Machine-learning estimates for possibly hypothetical materials.

We ran ML-r2SCAN on TaCdMn2Ir2Al2 in P-4m2 and found that its heat of formation is -0.5 eV per atom.

We ran ML-r²SCAN with HSE06 band edges on TaCr2 on GaAs(110) (remark: this method failed a lab check) and found that its Schottky barrier Φn is 0.5 eV.

When a Cd monovacancy (V(Cd)) in cubic CdTe in F-43m (under the most favorable growth conditions for the defect) is calculated with ML-r²SCAN with HSE06 band edges (remark: further charges may be stable), the defect formation enthalpy with the Fermi energy at midgap is 1.1 eV.

When a-ZrO₂-CaO-La₂O₃-HfO₂ (molar ratio 31.5:31.5:12.4:24.7) is calculated with ML-r²SCAN+rVV10 (remark: a learned potential made the glass), the formation energy per atom (E_form) is -3.6 eV per atom.

When Mo(110) on Ca-ended CaTiO3(010) (orthorhombic perovskite structure) is calculated with ML-r²SCAN+rVV10 (remark: this method failed a lab check), the interface separation energy is 1.3 J m⁻².

When Pna21 MgSiN2(100) on Pna21 ZnGeN2(100) is calculated with ML-r²SCAN+rVV10 with HSE06 band edges, the valence band offset Ev(MgSiN₂) − Ev(ZnGeN₂) is -0.6 eV.

When a Pt₃Hf gate on amorphous Al₂O₃, interfacial oxygen 4.5 nm⁻² is calculated with ML-r2SCAN (remark: a learned potential made the glass; this method failed a lab check), the effective work function is 5.4 eV.

We ran ML-r2SCAN on a neutral N monovacancy (V(N)) in rhombohedral In₆C₃N₂ in R-3m (nitrogen-rich environment) and found that its E_form is 0.6 eV.